Estimates, from a fitted model

For each compound: ML-estimated polycrystalline shear modulus [GPa]; ML-estimated compression modulus [GPa]; ML-estimated average volume per atom [Å³]
LuN2O2 | 35.5, 80, 12.61
titanium indium nitride (Ti₃InN) | 76, 155, 14.68
Eu₂Bi₃ intermetallic | 18.9, 39.8, 32.4
HfZnTe₂Pt₂ | 34.9, 86, 21.5
calcium phosphide (CaP₂) | 33.0, 50, 20.9
titanium antimonide (Ti₀.₉₂Sb₀.₀₈) | 51, 107, 17.76
La₂Sc intermetallic | 17.3, 33.2, 33.1
Ti3Si0.65Ge0.35C2 | 136, 175, 12.07
ZrSiO3.2I0.8 | 36.9, 62, 16.82
mercury cadmium selenide (Hg₀.₉₅Cd₀.₀₅Se) (F4̄3m, #216) | 14.8, 53, 28.2
Mo₂Rh intermetallic | 96, 277, 14.82
manganese phosphide (Mn₅P₂) | 68, 108, 12.18
Ti₃Si₀.₅₆Ge₀.₄₄C₂ | 135, 172, 12.10